Estimates, from a fitted model

compound | ML-estimated highest phonon frequency [cm⁻¹]
CaBaNiTeO6, 773
scandium titanium tungsten oxide (Sc2TiW2O10), 860
sodium lithium nitride (Na2.7Li0.3N), 490
barium tungsten sulfide (BaWS4), 489
vanadium ytterbium sulfide (VYbS4), 441
niobium tantalum iron telluride (Nb0.03Ta2.97Fe0.9Te6), 238
Mn3Cu3Se8, 245
Bi3S2NO11, 1469